Estimated by a model fitted to DFT

1. 4H-SiC, B on Si's site next to Te on C's site: ML-estimated HSE06 binding energy (Fermi level at the conduction band's bottom) 1.49 eV
2. silicon, complex of interstitial F and the Si interstitial at nearest-neighbour separation: estimated HSE06 binding energy of the neutral pair 2.1 eV
3. α-Al2O3, Zr-on-Al substitution adjacent to F at an interstitial site: ML-predicted HSE06 binding energy (positive if they attract) (Zr_Al(+1) + F_i(-1) → Zr_Al–F_i(0)) 1.2 eV
4. monoclinic HfO2, vacant hafnium site beside a Se_O substitution: surrogate HSE06 binding energy in the neutral charge state 5.86 eV
5. monoclinic ZrO2, Cu_i defect directly beside W on the Zr sublattice: surrogate HSE06 fixed-charge binding energy for W_Zr(+1) + Cu_i(+1) → W_Zr–Cu_i(+2) 0.22 eV
6. beta-Ga2O3 (space group C2/m), 1NN complex of O at an interstitial site with substitutional Ba on the Ga site: ML-HSE06 binding energy (positive if they attract) (Ba_Ga(0) + O_i(+1) → Ba_Ga–O_i(+1)) 1.05 eV
7. rhombohedral LaAlO3, Lu_La substitutional defect and the Ni-on-La substitution side by side: estimated HSE06 binding energy (attraction positive) for Lu_La(+1) + Ni_La(+2) → Lu_La–Ni_La(+3) 0.05 eV